However they are worded, all statements below give machine-learned estimates of the named method's results, not calculations or measurements. Some random noise has been added.

Evaluating the complex binding energy (sum of the two neutral formation energies minus that of the neutral pair) for the nearest-neighbour configuration of Pt at a site normally held by Ge and Pd occupying one Si site in SiGe (F-43m) with ML-HSE06 gives 0.13 eV.
Checked the ML-HSE06 pair binding energy for a single O interstitial adjacent to one Zr atom in place of a host Ge atom in SiGe (F-43m) (remark: all defects neutral) and got 2.0 eV.
Question: For an extra Mn atom between lattice sites and a single P atom replacing Si on neighbouring sites in SiGe, ordered as zinc blende (the real alloy is random), what is the pairing energy (isolated neutral defects minus neutral pair, positive if bound) in ML-HSE06? Answer: about 0.42 eV.
ML-HSE06 puts the binding energy (separated minus paired, all defects neutral) for SiGe, ordered as zinc blende (the real alloy is random) with Bi occupying one Si site sitting right next to Hf substituting for Ge at 1.09 eV.
Note on an interstitial Ni atom adjacent to one C atom in place of a host Si atom in Si: pair dissociation energy (energy needed to split the neutral pair into isolated neutral defects) with ML-HSE06 is 0.7 eV.
With the ML-HSE06 functional, the stepwise interstitial binding energy for the defect in Ge (Fd-3m) made by adding the Ni_i defect to a vacancy decorated with two Sn on adjacent substitutional sites (remark: all defects neutral) works out to 2.4 eV.
For Re occupying one Si site and the Ag interstitial side by side in Si (remark: all defects neutral), ML-HSE06 gives the defect-pair binding energy as 2.49 eV.
In ML-HSE06, the pair binding strength (energy by which the neutral pair lies below its separate neutral constituents) associated with the first-neighbour pair formed by Se on the Si sublattice and one Au atom in an interstitial position in silicon is about 1.1 eV.
Turning to a single Ag interstitial directly beside a substitutional Cu atom in Ge, the ML-HSE06 pair stabilization energy (energy saved by combining two neutral defects into a neutral complex) amounts to about 1.62 eV.
For Au on the Si sublattice paired with interstitial W at nearest-neighbour distance in SiGe, ordered as zinc blende (the real alloy is random), ML-HSE06 gives the binding energy (drop in energy from two distant neutral defects to one neutral pair) as 1.35 eV.
